Estimates, from a fitted model

For each compound: ML-estimated atomic volume [Å³]; ML-estimated formation enthalpy [eV/atom]
F-43m ThNiIn0.1Sn0.9 | 23.0 -0.71
V2ThLi2O8 | 12.75 -2.85
Sc4Ru3Th3 | 22.8 -0.45
U3Ga3Nb2 | 19.93 -0.28
Rh4Mn12Th3 | 16.52 -0.35
IrPoSi2 | 20.0 -0.34
U2S2N2O17 | 15.09 -1.77
UAgLiS3 | 21.0 -1.34
U3Ge6Pd20 | 16.02 -0.56
ThCsLiF6 | 16.48 -3.83
Eu0.4Sr0.6Po | 39.1 -1.70
U0.9Ru2.1OsIn4 | 18.91 -0.17
U2InS4 | 23.6 -1.53
Immm ThB6Co2 | 9.48 -0.52
U7K6Te5O39 | 16.42 -2.44
In5Np4Br2 | 26.3 -0.68
Pu0.05B0.95 | 7.88 -0.27
URbCl6 | 30.7 -2.04
MnUSr3S6 | 24.1 -2.02
Tl5UH3N2O5 | 17.05 -1.05
PaP2 | 19.31 -1.16
W4UCaO16 | 14.46 -2.52
Pca2_1 UKSO6F | 15.80 -2.57
NiU2K2O8 | 15.71 -2.82